Learned estimates of DFT results for real and hypothetical materials (not first-principles results).

[ML-r2SCAN+rVV10 with HSE06 band edges] Ga7 Se10 (No. 155), F substituting for Se (FSe), in the growth that favours it most (remark: further charges may be stable): E_form (E_F at midgap) = 1.2 eV
[ML-r2SCAN with HSE06 band edges] Pb2(YO3)Br (P321), N on O's site (remark: further charges may be stable): acceptor ionization energy (0/−1) = 1.3 eV
[ML-r2SCAN+rVV10] (001)-oriented Ag1 B2 Mo1 surface (No. 38): E_surf = 1.3 J m⁻²
[ML-r2SCAN+rVV10] tetragonal LaOCl(001)/hexagonal CaIn₂P₂(101̄0) stack (remark: this method failed a lab check): separation work = 0.3 J m⁻²
[ML-r2SCAN+rVV10] a-Sb₃₂Ge₃₄Se₃₄ (remark: a learned potential made the glass): formation energy per atom (E_form) = 0.0 eV/atom
[ML-PBEsol] (001)-oriented Au5 Ga1 Sb1 surface (No. 123): WF = 4.8 eV
[ML-r2SCAN+rVV10] Ca1 Na1 O6 Ta1 Ti1 (No. 4): estimated band gap = 3.0 eV
[ML-r2SCAN+rVV10] tetragonal GeO₂(100)/hexagonal MoTe₂(0001) stack (remark: this method failed a lab check): separation work = 0.3 J m⁻²
[ML-r2SCAN with HSE06's shift] a-Sb₁₁Ge₅Se₈₄ (remark: a learned potential made the glass; this method failed a lab check): estimated Tauc gap = 1.4 eV
[ML-r2SCAN+rVV10] B1 LiF(100)/tetragonal KAlF₄(001) stack (remark: this method failed a lab check): separation work = 0.2 J m⁻²
[ML-r2SCAN with HSE06 band edges] HfGa₃ deposited on β-Ga₂O₃(001) (remark: this method failed a lab check): n-SBH = 0.1 eV
[ML-r2SCAN+rVV10] Ra1 Sr1 Te2 (No. 166) (remark: without LO-TO splitting): highest-frequency Γ mode without LO–TO splitting = 130 cm⁻¹
[an ML model of a dielectric-dependent hybrid+SOC] SrTiO₃–CaHfO₃ heterointerface on a (001) LSAT substrate (remark: this method failed a lab check): valence-band offset (SrTiO₃ minus CaHfO₃) = 0.6 eV
[ML-r2SCAN] Au1 C1 Hf2 V1 (No. 123), neutral C-site vacancy (v_{C}), C-rich: ΔE_f = 2.5 eV
[ML-r2SCAN+rVV10] 2L-NbPS₃ (remark: this method failed a lab check): interfacial work of separation = 0.28 J m⁻²
[ML-r2SCAN+rVV10 with HSE06 band edges] tetragonal Zr₃GeO₈(001) covered by orthorhombic SrGd₂O₄(001) (remark: 4f levels left out): valence-band offset (SrGd₂O₄ minus Zr₃GeO₈) = 0.9 eV
[ML-r2SCAN] Au1 Cr1 Dy2 (No. 123): shear modulus = 33 GPa
[ML-r2SCAN] (110)-oriented ordered AgAlTe₁.₅S₀.₅ surface (No. 5): E_surf = 0.3 J m⁻²
[ML-r2SCAN+rVV10 with HSE06 band edges] MgBeSn2As4 (I-4), Se on As's site (remark: further charges may be stable): (+1/0) donor level above the valence band = 1.0 eV
[ML-r2SCAN] a-SiO₂/(Ga,Nb)O_x/a-HfO₂ (Ga:Nb = 75:25 in the interlayer) (remark: a learned potential made the glass; this method failed a lab check; the HfO2 is largely crystalline): ΔVt = 0.09 V
[ML-r2SCAN+rVV10] Au2 Be1 S4 Si1 (No. 23) (remark: without LO-TO splitting): highest-frequency Γ mode without LO–TO splitting = 588 cm⁻¹
[ML-HSE06+SOC] GaAs₀.₅₆₂₅Sb₀.₄₃₇₅–In₀.₆₂₅Al₀.₃₇₅As₀.₈₁₂₅Sb₀.₁₈₇₅ heterointerface on a (001) GaP₀.₀₆₂₅Sb₀.₉₃₇₅ substrate (remark: this method failed a lab check): valence-band offset (GaAs₀.₅₆₂₅Sb₀.₄₃₇₅ minus In₀.₆₂₅Al₀.₃₇₅As₀.₈₁₂₅Sb₀.₁₈₇₅) = 0.4 eV
[ML-r2SCAN+rVV10] a-La₀.₆₅Al₀.₃₅O₀.₇₅N₀.₅ (remark: a learned potential made the glass): E = 88 GPa
[ML-r2SCAN] Cu2GeO4 (I41/amd), Cu and Ge on each other's sites, charge: 0: formation energy of a pair of neighbouring anti-site defects = 2.7 eV
[ML-r2SCAN] cuprous oxide (Cu₂O) (No. 224), Zn substituting for Cu (ZnCu) (remark: further charges may be stable): acceptor ionization energy (0/−1) = 1.7 eV
[ML-r2SCAN+rVV10] Sb(0001) deposited on YTaO₄(010) (remark: this method failed a lab check): ideal work of separation (W_sep) = 0.3 J m⁻²
[ML-r2SCAN+rVV10] Zn3In2Se6 (R3), (11-20) surface: E_surf = 0.6 J m⁻²
[ML-HSE06] H₅C₇Br₃O₂ (No. 9): estimated band gap = 4.2 eV
[ML-r2SCAN] Ce1 K1 S3 (No. 62): shear modulus = 16 GPa
[ML-r2SCAN] Sr2 Y3 Zn3 (No. 71): shear modulus = 25 GPa
[an ML model of a dielectric-dependent hybrid+SOC] KTaO₃–NaTaO₃ heterointerface on a (001) KTaO₃ substrate (remark: this method failed a lab check): conduction-band offset (NaTaO₃ minus KTaO₃) = 0.3 eV
[ML-r2SCAN] ordered DySe₀.₆S₀.₄ (No. 223): shear modulus = 45 GPa